Compound	Symmetry	Method	Shear modulus [GPa]
La₆SnO₁₂	P1̄	ML-r2SCAN meta-GGA	46.6
Ti₆Si₆Bi₄Pd₂Au₃	Pm	ML-r2SCAN meta-GGA	38.4